Estimated by a model fitted to DFT

Within ML-predicted HSE06, the Se-on-O substitution as a nearest neighbour of substitutional Si on the Al site in alpha-Al2O3 is found to have a complex binding energy, Se_O(0) + Si_Al(-2) → Se_O–Si_Al(-2) of 1.12 eV.
Within estimated r2SCAN, S atom at an interstitial site in charge state +2 in AlN (P63mc) (wurtzite) is found to have a kinetic barrier to long-range diffusion of 1.61 eV.
A complex of substitutional Na on the Ga sublattice and a Te_O substitution in InGaZnO4 (P2/m) (an ordered alloy) was studied in ML-predicted HSE06, where its binding energy (positive if they attract) (Na_Ga(-2) + Te_O(+1) → Na_Ga–Te_O(-1)) equals 1.6 eV.
Within surrogate HSE06, one Si atom in place of a host Mo atom and substitutional W on the Mo site on neighbouring sites in bulk 2H-MoS2 is found to have a binding energy for E_F pinned at the conduction band's bottom of -0.17 eV.
One Ge atom in place of a host Zr atom with substitutional Si on the O site as its nearest neighbour in monoclinic ZrO2 was studied in ML-predicted HSE06 (remark: shallow levels aren't counted), where its ε(+4/+2) referenced to the valence band edge equals 2.65 eV.
The nearest-neighbour pair of Pd substituting for Si and the Pt-on-Si substitution in silicon was studied in ML-HSE06 (remark: shallow levels aren't counted), where its transition level for 0/-1 relative to the VBM equals 0.83 eV.
A complex of a single Zn atom replacing Ga and Ge on the Ga sublattice at nearest-neighbour separation in wurtzite GaN (P63mc) was studied in ML-estimated HSE06, where its binding energy (positive if they attract) (Ge_Ga(+1) + Zn_Ga(-1) → Ge_Ga–Zn_Ga(0)) equals 0.52 eV.
Interstitial Si carrying total charge 0 in zinc-blende ZnTe was studied in surrogate r2SCAN, where its rate-limiting migration barrier equals 0.59 eV.